Surrogate-model predictions for real and hypothetical materials

With ML-r2SCAN+rVV10 with HSE06 band edges, we obtain for body-centered tetragonal In(001) deposited on orthorhombic CsS(011) (remark: this method failed a lab check) an n-type SBH of 1.9 eV.

With ML-r2SCAN+rVV10 with HSE06 band edges, we obtain for P63/mmc Er(0001) on F-43m TiCoSb(110) (remark: this method failed a lab check; 4f levels left out) an n-type SBH of 0.6 eV.

Calculations on AlB2-type YSi₂(11-20) deposited on rhombohedral MoS₂(0001) with ML-r2SCAN+rVV10 with HSE06 band edges (remark: this method failed a lab check) yield an n-type SBH of 0.2 eV.

With ML-r2SCAN+rVV10 with HSE06 band edges, we obtain for Fm-3m TaC(100) on P-4m2 InGaP2(001) [zincblende (100)] (remark: this method failed a lab check) an n-type SBH of 1.0 eV.

Calculations on tetragonal Nb₃Si₂(100) deposited on SrGeSeO₆(11-20) [P312] with ML-r2SCAN+rVV10 with HSE06 band edges (remark: this method failed a lab check) yield an n-type SBH of 1.0 eV.

With ML-r2SCAN+rVV10 with HSE06 band edges, we obtain for P4/nmm TaMoN(001) on I4/mmm BaO2(001) (remark: this method failed a lab check) an n-type SBH of 1.6 eV.

Calculations on body-centered tetragonal In(001) deposited on tetragonal Ba₂ZrO₄(001) with ML-r2SCAN+rVV10 with HSE06 band edges (remark: this method failed a lab check) yield an n-type SBH of 1.2 eV.

Calculations on orthorhombic Zr₃AlN(010) deposited on cuprite Cu₂O(111) with ML-r2SCAN+rVV10 with HSE06 band edges (remark: this method failed a lab check) yield an n-type SBH of 0.6 eV.